A fitted model's guesses for known or invented materials (not simulated directly).

CaGe–cadmium selenide (0001) interface by ML-r2SCAN → interfacial energy -1.7 J/m²
monoclinic SrGe₂Si₂O₇ (space group C2/m, No. 12) by ML-HSE06 → predicted band gap 4.6 eV
BeMg3Se4 (space group Pmn21), Li on Be's site by ML-HSE06 (remark: further charges may be stable) → transition level ε(0/-) measured from the VBM 0.6 eV
tetragonal AgYTe₂(100) covered by tetragonal Cu₂CdSiTe₄(001) by ML-r2SCAN+rVV10 with HSE06 band edges → valence band offset (film relative to the substrate) 1.1 eV
triclinic C₂₂H₈F₁₄P₂O₄ (space group P1̄, No. 2) by ML-r2SCAN+rVV10 → average electron effective mass 5 m₀
hexagonal Hf₂Ti₃RhGe₃ (space group P6₃/mcm, No. 193) by ML-PBEsol → bulk modulus K 156 GPa
TiCu2Al on 3C-SiC(110) by ML-r2SCAN with HSE06 band edges (remark: this method failed a lab check) → n-type Schottky barrier 0.5 eV
trigonal Be₂Fe₂Tc₂O₉(0001) surface (space group P3̄c1, No. 165) by ML-r2SCAN → IP 5.1 eV
lanthanum oxybromide (001)/bismuth(0001) interface by ML-r2SCAN+rVV10 (remark: this method failed a lab check) → reversible work per unit area to separate the interface into two free surfaces 0.2 J/m²
tetragonal Li₄CuTiSi₂O₉(100) surface (space group P4mm, No. 99), from the bulk band edges by ML-HSE06 → IP 7.3 eV
Ga₀.₆₂Mg₀.₃Y₀.₀₈Ox glass by an ML model of a learned potential → mass per unit volume 4.0 g/cm^3
tetragonal AuCdZnAlTe₄ (space group I4̄, No. 82) by ML-DD-r2SCANH with spin-orbit coupling → predicted band gap 1.4 eV